{"formula": "cubic AlRhSi", "sg": "F-43m, no. 216", "xc": "ML-r²SCAN", "room-temperature resistivity [uOhm cm]": 13.8}
{"formula": "monoclinic ordered NiGe0.75Si0.25", "sg": "P2_1/m, no. 11", "xc": "ML-GGA-PBEsol", "room-temperature resistivity [uOhm cm]": 10.7}